Neural-network predictions for known or invented materials.

Ti5C2 (space group C2/c, #15) by ML-r2SCAN → plasma frequency 2.03 eV
orthorhombic InSbS3 (001)/silicon carbide (110) [F-43m] stack by ML-r2SCAN+rVV10 with HSE06 band edges → valence band step from SiC to InSbS3 0.06 eV
amorphous Hf62Ti27Lu11 oxide by ML-r2SCAN+rVV10 (remark: a learned potential made the glass) → volumetric mass density 8.11 g/cm^3
a-Si-Cu-O-H (17 at.% Cu, 7 at.% O and 6 at.% H, balance Si, 1.536 g/cc) by ML-r2SCAN+rVV10 (remark: a learned potential made the glass) → per-atom formation energy 0.10 eV atom⁻¹
Ba7ZrAl6O18 (space group R-3, #148), (11-20) surface, from the bulk band edges by ML-r2SCAN → valence band maximum below the vacuum level 3.82 eV
Rh6LaSb4 (space group P-6m2, #187), (0001) surface by ML-r2SCAN+rVV10 → WF 3.47 eV
titanium aluminide (101) on zinc tungstate (010) (wolframite type) by ML-r2SCAN+rVV10 with HSE06 band edges → n-type Schottky barrier height 0.35 eV
MnS (space group P63mc, #186), (10-10) surface by ML-r2SCAN+rVV10 → valence band maximum below the vacuum level 5.94 eV
Cr (space group Im-3m, #229), dilute limit of Ag doping by ML-r2SCAN → enthalpy of solution from the pure element 1.91 eV
amorphous tin gallium silicon oxide (Ga/(Sn+Ga+Si) = 0.39, Si/(Sn+Ga+Si) = 0.17) by ML-r2SCAN with HSE06's shift (remark: a learned potential made the glass; this method failed a lab check) → estimated E_Tauc 2.93 eV
Mn2Ti5C3 (space group R-3m, #166), (01-15) surface by ML-r2SCAN → surface formation energy 2.09 J m⁻²
titanium nitride (001) on bismuth oxide (010) (bismite type) by ML-r2SCAN+rVV10 (remark: this method failed a lab check) → separation work 0.94 J m⁻²
a-As-S-Ga (38 at.% S and 7 at.% Ga, balance As) by ML-r2SCAN+D3 (remark: a learned potential made the glass) → ΔE_form -0.08 eV atom⁻¹
SnZnCuS4 (space group Imma, #74) by ML-r2SCAN (remark: without LO-TO splitting) → highest-frequency Γ mode without LO–TO splitting 362 cm-1
In0.5625Ga0.4375As0.0625Sb0.9375/InAlSb (In fraction 0.0625) heterojunction (substrate: In0.9375Al0.0625As(001)) by ML-HSE06 with spin–orbit coupling (remark: this method failed a lab check) → conduction band step from In0.5625Ga0.4375As0.0625Sb0.9375 to In0.0625Al0.9375Sb 0.56 eV
titanium ditelluride–1L WSSe (S side down) interface by ML-r2SCAN+rVV10 → energy per unit area to separate the interface into unrelaxed slabs 0.27 J m⁻²